compound, space group, theory, modulus of rigidity (G) [GPa]
tetragonal Mo2CrTe2, "P4/mbm, #127", ML-r2SCAN, 24.6
Y2Ni3Ga6, P3221, ML-r2SCAN, 52
La5AgTe4, I4/m, ML-r2SCAN, 25.9
cubic Nb4Co2B, "Fd-3m, #227", ML-r2SCAN, 94